compound, functional, interface energy per unit area [J/m2]
FeSn on InGaAs2(001), ML-DFT (r2SCAN), 1.22
ScRu on O-terminated diamond(001), ML-DFT (r2SCAN), -5.93
"ZrRuSi on Si(111), with segregated O", ML-DFT (r2SCAN), -0.41
Fe3Pt on In2AsP(001), ML-DFT (r2SCAN), 1.40
Rh2P on GaP(110), ML-DFT (r2SCAN), 0.93
LaTe on CdZnTe2(001), ML-DFT (r2SCAN), -0.33
GdSi2 on Ga2AsP(110), ML-DFT (r2SCAN), -0.21
Pt2Si on ZnS(110), ML-DFT (r2SCAN), 1.29
Er on InGaAs2(110), ML-DFT (r2SCAN), -3.52
CaAu5 on InGaAs2(001), ML-DFT (r2SCAN), 0.17
ZrPt3 on N-terminated diamond(001), ML-DFT (r2SCAN), 3.66
RuGa on Ge(001), ML-DFT (r2SCAN), 0.71
ZrCr2 on CdSe(0001), ML-DFT (r2SCAN), -0.26
BaSi on GaP(001), ML-DFT (r2SCAN), -0.33
ZrPt3 on GaN(0001), ML-DFT (r2SCAN), 1.36
YAs on CdSe(10-10), ML-DFT (r2SCAN), -0.41
NbIr on GaP(110), ML-DFT (r2SCAN), 0.81
MgAg on 3C-SiC(110), ML-DFT (r2SCAN), 2.22
IrGa on Si(001), ML-DFT (r2SCAN), -0.07
WSi2 on ZnS(110), ML-DFT (r2SCAN), 2.03
"Au3Cu on Si(111), with segregated Zn", ML-DFT (r2SCAN), 0.41
Na on H-terminated diamond(001), ML-DFT (r2SCAN), 0.50
Pd2Ga on ZnSe(001), ML-DFT (r2SCAN), 1.07
PdBi2 on ZnSe(001), ML-DFT (r2SCAN), 0.61
Nb3Te4 on Si(001), ML-DFT (r2SCAN), 0.96
ScGa3 on InGaAs2(001), ML-DFT (r2SCAN), 0.25
ScCu on ZnO(000-1), ML-DFT (r2SCAN), -5.26
ScPd2Ga on Si(111), ML-DFT (r2SCAN), 0.19
Ni3B on GaP(001), ML-DFT (r2SCAN), 0.83
Er3Si5 on O-terminated diamond(110), ML-DFT (r2SCAN), -3.47
OsO2 on β-Ga2O3(010), ML-DFT (r2SCAN), 1.05
Ni4B3 on AlGaSb2(110), ML-DFT (r2SCAN), 0.83